# Properties predicted by machine learning (not simulated directly)

[ML-r2SCAN meta-GGA] Rh2TiSb (I4/mmm): shear modulus G = 59 GPa